ML estimates for materials that may not exist:

Formula, Functional, Remark, CBO (insulator relative to the semiconductor) [eV]
a-Al0.5Hf0.5O1.27N0.32/InGaAs2 heterojunction, ML-r2SCAN with hybrid band edges, a learned potential made the glass; this method failed a lab check, 2.6
a-Y0.6Hf0.4O1.7/Si heterojunction, ML-r2SCAN with hybrid band edges, a learned potential made the glass; this method failed a lab check, 1.6
a-GaTaO4/4H-SiC heterojunction, ML-r2SCAN with hybrid band edges, a learned potential made the glass; this method failed a lab check, 0.4
amorphous Zr0.7Si0.3O2 on monolayer MoSe2, ML-r2SCAN with hybrid band edges, a learned potential made the glass; this method failed a lab check, 1.6
a-Ga2Ti2O7/GaAs heterojunction, ML-r2SCAN with hybrid band edges, a learned potential made the glass; this method failed a lab check, 0.9
amorphous Mg0.6Hf0.4O1.4 on SiGe3, ML-r2SCAN with hybrid band edges, a learned potential made the glass; this method failed a lab check, 2.4
amorphous Ti0.9Zn0.1O1.9 on 4H-SiC, ML-r2SCAN with hybrid band edges, a learned potential made the glass; this method failed a lab check, -0.4
amorphous Hf0.9Be0.1O1.9 on InGaAs2, ML-r2SCAN with hybrid band edges, a learned potential made the glass; this method failed a lab check, 2.9
a-Ti0.7Ge0.3O2/ML MoSe2 heterojunction, ML-r2SCAN with hybrid band edges, a learned potential made the glass; this method failed a lab check, 0.4
a-In0.8Hf0.2O1.6/GaN heterojunction, ML-r2SCAN with hybrid band edges, a learned potential made the glass; this method failed a lab check, -1.1
a-Ta0.9Al0.1O2.4/Si heterojunction, ML-r2SCAN with hybrid band edges, a learned potential made the glass; this method failed a lab check, 0.6
amorphous Hf0.8Be0.2O1.1N0.47 on Si, ML-r2SCAN with hybrid band edges, a learned potential made the glass; this method failed a lab check, 1.1